Rough figures, taken from calculations and perturbed at random

compound & space group & system & theory & remark & (-2/-4) thermodynamic transition level below the conduction band edge [eV] \\
\hline
HfO2 & Pca21 & Mg on Hf's site next to Sr on Hf's site & approximate DFT-HSE06 & the host may rearrange around Mg_Hf–Sr_Hf(-2) & 3.99 \\